| Formula | Space group | Case | Method | Result |
|---|---|---|---|---|
| rhombohedral MgSc2AlBi3O10 | R3m | (01-15) surface plane | an ML model of the study of adsorption in HSE06+D4 (starting from r²SCAN's structures) | adsorption energy E_ads of H2O calculated using HSE06 with the D4 dispersion correction -1.16 eV |
| tetragonal La3Nb2N6 | I4/mmm | (105) surface plane | ML-RPBE | H adsorption energy (RPBE) -0.87 eV |
| trigonal AcMnN2 | P31m | (10-10) surface plane | ML-r²SCAN | Cl adsorption energy (r2SCAN) -2.47 eV |
| Tl2Zn3Si2Ni3 | Cmcm | (130) surface | ML-RPBE | CH3 adsorption energy (RPBE) 0.89 eV |
| tetragonal Pt6Cu7 | I4/mmm | (101) surface plane | an ML model of the study of adsorption in HSE06 (starting from r²SCAN's structures) | adsorption energy E_ads of H at the HSE06 level -0.69 eV |
| orthorhombic HfTaB3 | Cmcm | (131) surface plane | an ML model of the study of adsorption in HSE06 (starting from r²SCAN+rVV10's structures) | adsorption energy E_ads of H at the HSE06 level -1.01 eV |
| HfMg2Zr3Ni6O16 | P-1 | (102) surface | an ML model of the study of adsorption in HSE06 (starting from r²SCAN's structures) | adsorption energy E_ads of H at the HSE06 level -0.27 eV |
| TiCu6Ga6 | Immm | (001) surface | an ML model of the study of adsorption in HSE06+D4 (starting from r²SCAN's structures) | F* adsorption energy ΔE_ads (hybrid DFT, HSE06+D4) -0.91 eV |
| ThCuMg5 | P4/mmm | (112) surface | ML-RPBE | H adsorption energy (RPBE) -0.64 eV |
| Mg3Al2As4 | P-3m1 | (10-12) surface | ML-r²SCAN | H adsorption energy (r2SCAN) 0.25 eV |
| La4Mg9Si8 | P3m1 | (11-20) surface | ML-RPBE | N adsorption energy (RPBE) -0.95 eV |
| rhombohedral Ti2V2C3 | R-3m | (10-17) surface plane | an ML model of the study of adsorption in HSE06+D4 (starting from r²SCAN's structures) | H* adsorption energy ΔE_ads (hybrid DFT, HSE06+D4) -1.38 eV |
| Bi3AsSe6 | P21/m | (10-2) surface | an ML model of the study of adsorption in HSE06+D4 (starting from r²SCAN's structures) | H* adsorption energy ΔE_ads (hybrid DFT, HSE06+D4) 0.61 eV |
| HfGaGeN | R3m | (10-14) surface | ML-RPBE | H adsorption energy (RPBE) -0.23 eV |
| tetragonal SrTi8NbGa26FeO5 | I4mm | (001) surface plane | ML-RPBE | O adsorption energy (RPBE) 0.29 eV |
| tetragonal AgSn8P12Au3 | P4 | (132) surface plane | ML-r²SCAN | F adsorption energy (r2SCAN) -0.97 eV |